# Values estimated by a neural network for known or invented materials

According to ML-r²SCAN+rVV10 with HSE06 band edges, P-3m1 PdTe2(0001) on Fm-3m TbN(100) (remark: this method failed a lab check; 4f levels left out) has a Schottky barrier height for holes of 0.4 eV.

According to ML-r²SCAN+rVV10 with HSE06 band edges, LaGa2(0001) on a Pb2ZrTiO6(110) [perovskite (100)] substrate (remark: this method failed a lab check) has a Schottky barrier height for holes of 3.2 eV.

According to ML-r²SCAN+rVV10 with HSE06 band edges, Sc2C(0001) on an As2Te3(100) substrate (remark: this method failed a lab check) has a Schottky barrier height for holes of 0.6 eV.

At the ML-r²SCAN+rVV10 with HSE06 band edges level, Ni(100) on a Hg2GeSe4(001) substrate (remark: this method failed a lab check) shows a Schottky barrier height for holes of 1.0 eV.

According to ML-r²SCAN+rVV10 with HSE06 band edges, Mo5Ge3(110) on a ZnSnP2(101) substrate (remark: this method failed a lab check) has a Schottky barrier height for holes of 0.7 eV.

According to ML-r²SCAN+rVV10 with HSE06 band edges, IrGe4(0001) on a rhombohedral Al2O3(0001) substrate (remark: this method failed a lab check) has a Schottky barrier height for holes of 3.7 eV.

At the ML-r²SCAN+rVV10 with HSE06 band edges level, HfB12(100) on a CaMg2As2(0001) substrate (remark: this method failed a lab check) shows a Schottky barrier height for holes of 1.1 eV.

At the ML-r²SCAN+rVV10 with HSE06 band edges level, RuB2(001) on a Cu2GeSe3(010) substrate (remark: this method failed a lab check) shows a Schottky barrier height for holes of 0.4 eV.

At the ML-r²SCAN+rVV10 with HSE06 band edges level, CrB(010) on a CsH(100) substrate (remark: this method failed a lab check) shows a Schottky barrier height for holes of 2.8 eV.

According to ML-r²SCAN+rVV10 with HSE06 band edges, Ti6Ge5(010) on a Ba2Bi2O5(011) substrate (remark: this method failed a lab check) has a Schottky barrier height for holes of 2.4 eV.

According to ML-r²SCAN+rVV10 with HSE06 band edges, Hf(0001) on a SrSnO3(010) substrate (remark: this method failed a lab check) has a Schottky barrier height for holes of 3.7 eV.

At the ML-r²SCAN+rVV10 with HSE06 band edges level, Ta(110) on a Ga2Te5(121) substrate (remark: this method failed a lab check) shows a Schottky barrier height for holes of 0.6 eV.